Crystal; Space group; System; Functional; Remark; Result
B4 O9 Sc2; P-3c1; temperature: 300; ML-r²SCAN; -; isotopically pure average lattice thermal conductivity at 300 K (r2SCAN, BTE) 10 W/m·K
Rb2TeCl6(111)/Ge2Sb2Te5(0001) heterointerface; -; -; ML-r2SCAN+rVV10 with HSE06 band edges; -; hole barrier from the film into the substrate -2.0 eV
Mn2AsSe; Pna21; -; ML-r²SCAN; -; ΔEf -0.6 eV per atom
Cu2 Ge1 Hg1 S4; Pmn21; chromium substituting for copper; ML-r2SCAN with HSE06 band edges; further charges may be stable; (+/0) donor level above the valence band 1.0 eV
elemental tin; R-3m; single gallium impurity atom; ML-r2SCAN+rVV10; -; impurity solution energy relative to its pure element 0.4 eV
amorphous Si46Ta30Y24 oxynitride with 24% N; -; -; ML-r²SCAN; a learned potential made the glass; estimated Eg (with band tails) 3.0 eV
Ag1 Cd2 Co1 O4; I-42m; antisite silver on the cadmium sublattice; ML-DD-RSH-CAM; further charges may be stable; (+/0) donor level above the valence band 0.5 eV
Ca1 Cl2 Co4 O12 Te4; C2/c; -; ML-r2SCAN+U+rVV10; -; ΔEf -1.4 eV per atom
potassium tetrabromoindate; Pnna; -; ML-r2SCAN+rVV10; without LO-TO splitting; maximum zone-center phonon frequency (no LO-TO splitting) 236 1/cm
As3 Au4 Se4; P-1; -; ML-r²SCAN; -; electron band mass 0.5 m0
LaScxY1−xO3 (x = 0.75)/SrGeO3 heterojunction grown on SrHfO3(001); -; -; an ML model of a dielectric-dependent hybrid with spin–orbit coupling; this method failed a lab check; hole barrier from the first layer into the second layer -0.3 eV
Fm-3m LaBi(100) on Cmce BaB2Se6(001); -; -; ML-r2SCAN+rVV10 with HSE06 band edges; this method failed a lab check; Schottky barrier to the conduction band 0.8 eV
Bi1 Se4 Te1; P21; bismuth vacancy, at the defect's most favorable μ limit; ML-r2SCAN+rVV10 with HSE06 band edges; further charges may be stable; defect formation energy at mid-gap 0.7 eV
RhTe2 on AlGaSb2(001); -; -; ML-r2SCAN with HSE06 band edges; this method failed a lab check; Schottky barrier to the conduction band 0.6 eV
paralaurionite (lead chloride hydroxide); -; nitrogen substituting for oxygen; ML-r2SCAN+rVV10 with HSE06 band edges; further charges may be stable; acceptor ionization energy (0/-) 1.2 eV
Al1 Ga3 N4; P-43m; paired Al-on-Ga and Ga-on-Al antisites, charge: 0; ML-r²SCAN; -; close anti-site pair energy 0.0 eV
amorphous Zn45Sn41P14 oxide; -; -; ML-r2SCAN+rVV10; a learned potential made the glass; density 5.6 g/cc
W-doped Pt at 600 K; -; -; ML-r²SCAN; -; segregation free energy at grain boundaries (ΔF_seg) 0.0 eV
Ca2 Pt3 Sc1; P-3m1; -; ML-r²SCAN; -; ωp 5.5 eV
O1 Rb1 Sb1 Se1; Cc; -; ML-r²SCAN; -; hole effective mass mh* 2.0 m0
amorphous As17Te74Se9; -; -; ML-r2SCAN with HSE06's shift; "a learned potential made the glass; this method failed a lab check"; estimated Tauc optical gap 0.6 eV
Fe1 Pt3; Pnma; paired Pt-on-Fe and Fe-on-Pt antisites, charge: 0; ML-r²SCAN; -; close anti-site pair energy 0.4 eV
Y3Rh2Au3; P-62m; -; ML-r²SCAN; -; bulk modulus 107 GPa
amorphous scandium aluminum oxynitride (Al/(Sc+Al) = 0.1, N/(N+O) = 0.45); -; -; ML-r2SCAN+rVV10; a learned potential made the glass; energy of formation from the elements -2.8 eV per atom